Properties predicted by machine learning for real and hypothetical materials (not simulated directly).

Calculations on amorphous Y39Ta37Hf24 oxide with ML-r2SCAN+rVV10 (remark: a learned potential made the glass) yield a ρ of 7.46 g/cm3.

Calculations on a-Si₀.₈B₀.₂O₁.₁₃₅N₀.₅₁ with ML-r2SCAN+rVV10 (remark: a learned potential made the glass) yield a ρ of 2.38 g/cm3.

With ML-r2SCAN+rVV10, we obtain for amorphous Ga30In21Se41Bi8 (remark: a learned potential made the glass) a ρ of 5.73 g/cm3.

With ML-r2SCAN+rVV10, we obtain for amorphous Si50Hf50 oxide (remark: a learned potential made the glass) a ρ of 5.55 g/cm3.